Compound, Functional, Remark, Result
KTa0.5Sb0.5O3/LaLuO3 on K0.5Ag0.5TaO3(001), an ML model of a dielectric-dependent hybrid with spin–orbit coupling, this method failed a lab check, conduction-band offset (LaLuO3 minus KTa0.5Sb0.5O3) 2.33 eV
β-Al0.75In0.25GaO3/β-Al1.5Ga0.5O3 on β-Al0.5In0.25Ga1.25O3(−201), an ML model of a dielectric-dependent hybrid with spin–orbit coupling, this method failed a lab check, conduction-band offset (β-Al1.5Ga0.5O3 minus β-Al0.75In0.25GaO3) 0.63 eV